Crystal; Method; Remark; Result
GaAsSb (Sb fraction 0.3125)/GaAsSb (Sb fraction 0.25) heterojunction, (001) orientation, at the in-plane lattice constant of GaAs; ML-HSE06 with spin–orbit coupling; this method failed a lab check; valence band offset Ev(GaAs0.6875Sb0.3125) − Ev(GaAs0.75Sb0.25) 0.09 eV
AlSb/InP heterojunction, (001) orientation, at the in-plane lattice constant of AlSb; ML-HSE06 with spin–orbit coupling; this method failed a lab check; valence band offset Ev(AlSb) − Ev(InP) 0.33 eV
AlPSb (Sb fraction 0.75)/InGaP (In fraction 0.75) heterojunction, (001) orientation, at the in-plane lattice constant of InP; ML-HSE06 with spin–orbit coupling; this method failed a lab check; valence band offset Ev(AlP0.25Sb0.75) − Ev(In0.75Ga0.25P) 0.56 eV
In0.0625Al0.5625Ga0.375As/AlP heterojunction, (001) orientation, at the in-plane lattice constant of GaAs; ML-HSE06 with spin–orbit coupling; this method failed a lab check; valence band offset Ev(In0.0625Al0.5625Ga0.375As) − Ev(AlP) 0.64 eV
InAs/SiGe (Ge fraction 0.65625) heterojunction, (001) orientation, at the in-plane lattice constant of GaAs; ML-HSE06 with spin–orbit coupling; this method failed a lab check; valence band offset Ev(InAs) − Ev(Si0.34375Ge0.65625) 0.04 eV
Al0.4375Ga0.5625As/Ge on GaAs(001); ML-HSE06 with spin–orbit coupling; this method failed a lab check; valence band offset Ev(Al0.4375Ga0.5625As) − Ev(Ge) -0.86 eV
In0.125Ga0.875As0.1875Sb0.8125/In0.5Al0.5As0.5Sb0.5 on In0.4375Ga0.5625Sb(001); ML-HSE06 with spin–orbit coupling; this method failed a lab check; valence band offset Ev(In0.125Ga0.875As0.1875Sb0.8125) − Ev(In0.5Al0.5As0.5Sb0.5) 0.42 eV
AlGaSb (Al fraction 0.25)/InGaAs (In fraction 0.25) heterojunction, (001) orientation, at the in-plane lattice constant of InP; ML-HSE06 with spin–orbit coupling; this method failed a lab check; valence band offset Ev(Al0.25Ga0.75Sb) − Ev(In0.25Ga0.75As) 0.65 eV
InGaAs (In fraction 0.25)/AlAsP (P fraction 0.6875) heterojunction, (001) orientation, at the in-plane lattice constant of AlP0.75Sb0.25; ML-HSE06 with spin–orbit coupling; this method failed a lab check; valence band offset Ev(In0.25Ga0.75As) − Ev(AlAs0.3125P0.6875) 0.92 eV
Hg0.375Zn0.625S0.625Se0.375/GaPSb (Sb fraction 0.5) heterojunction, (001) orientation, at the in-plane lattice constant of ZnSe; ML-HSE06 with spin–orbit coupling; this method failed a lab check; valence band offset Ev(Hg0.375Zn0.625S0.625Se0.375) − Ev(GaP0.5Sb0.5) -1.17 eV
InGaAs (In fraction 0.625)/InAlAs (In fraction 0.25) heterojunction, (110) orientation, at the in-plane lattice constant of AlAs0.4375P0.5625; ML-HSE06 with spin–orbit coupling; this method failed a lab check; valence band offset Ev(In0.625Ga0.375As) − Ev(In0.25Al0.75As) 0.56 eV
In0.125Al0.3125Ga0.5625As/Zn0.6875Mg0.3125S0.625Te0.375 heterojunction, (110) orientation, at the in-plane lattice constant of AlAs; ML-HSE06 with spin–orbit coupling; this method failed a lab check; valence band offset Ev(In0.125Al0.3125Ga0.5625As) − Ev(Zn0.6875Mg0.3125S0.625Te0.375) 0.58 eV
InGaAs (In fraction 0.5625)/Ge heterojunction, (110) orientation, at the in-plane lattice constant of In0.125Ga0.875As; ML-HSE06 with spin–orbit coupling; this method failed a lab check; valence band offset Ev(In0.5625Ga0.4375As) − Ev(Ge) -0.37 eV
Si0.1875Ge0.8125/Si0.125Ge0.875 on Si0.5Ge0.5(001); ML-HSE06 with spin–orbit coupling; this method failed a lab check; valence band offset Ev(Si0.1875Ge0.8125) − Ev(Si0.125Ge0.875) -0.07 eV
Ge/SiGe (Ge fraction 0.03125) heterojunction, (001) orientation, at the in-plane lattice constant of Si0.875Ge0.125; ML-HSE06 with spin–orbit coupling; this method failed a lab check; valence band offset Ev(Ge) − Ev(Si0.96875Ge0.03125) 0.99 eV
In0.5Ga0.5P/InAs0.625P0.375 on GaAs(001); ML-HSE06 with spin–orbit coupling; this method failed a lab check; valence band offset Ev(In0.5Ga0.5P) − Ev(InAs0.625P0.375) -0.61 eV
HgMgSe (Hg fraction 0.375)/Al0.4375Ga0.5625As0.25Sb0.75 heterojunction, (001) orientation, at the in-plane lattice constant of InP; ML-HSE06 with spin–orbit coupling; this method failed a lab check; valence band offset Ev(Hg0.375Mg0.625Se) − Ev(Al0.4375Ga0.5625As0.25Sb0.75) -1.43 eV
Si/AlP0.25Sb0.75 on InP(110); ML-HSE06 with spin–orbit coupling; this method failed a lab check; valence band offset Ev(Si) − Ev(AlP0.25Sb0.75) -0.11 eV
In0.3125Al0.375Ga0.3125As0.4375P0.5625/ZnSeTe (Te fraction 0.5625) heterojunction, (001) orientation, at the in-plane lattice constant of GaAs; ML-HSE06 with spin–orbit coupling; this method failed a lab check; valence band offset Ev(In0.3125Al0.375Ga0.3125As0.4375P0.5625) − Ev(ZnSe0.4375Te0.5625) -0.31 eV
In0.3125Ga0.6875As0.4375P0.125Sb0.4375/InAs on GaAs(001); ML-HSE06 with spin–orbit coupling; this method failed a lab check; valence band offset Ev(In0.3125Ga0.6875As0.4375P0.125Sb0.4375) − Ev(InAs) 0.33 eV
In0.9375Al0.0625P/Zn0.25Cd0.125Mg0.625Se on InAs0.4375P0.5625(110); ML-HSE06 with spin–orbit coupling; this method failed a lab check; valence band offset Ev(In0.9375Al0.0625P) − Ev(Zn0.25Cd0.125Mg0.625Se) 0.98 eV
Al0.875Ga0.125P0.125Sb0.875/InGaAs (In fraction 0.4375) heterojunction, (001) orientation, at the in-plane lattice constant of In0.75Al0.25As; ML-HSE06 with spin–orbit coupling; this method failed a lab check; valence band offset Ev(Al0.875Ga0.125P0.125Sb0.875) − Ev(In0.4375Ga0.5625As) 0.16 eV
InGaAs (In fraction 0.8125)/In0.5Ga0.5As0.4375Sb0.5625 heterojunction, (001) orientation, at the in-plane lattice constant of In0.875Al0.125As; ML-HSE06 with spin–orbit coupling; this method failed a lab check; valence band offset Ev(In0.8125Ga0.1875As) − Ev(In0.5Ga0.5As0.4375Sb0.5625) -0.46 eV
InP/In0.3125Al0.6875As0.9375Sb0.0625 on AlP(001); ML-HSE06 with spin–orbit coupling; this method failed a lab check; valence band offset Ev(InP) − Ev(In0.3125Al0.6875As0.9375Sb0.0625) -0.25 eV